Compound  Space group  Method  min. plasma freq. [eV]
Sr2Mg5Zn12  R-3m  ML-DFT (r2SCAN)  3.78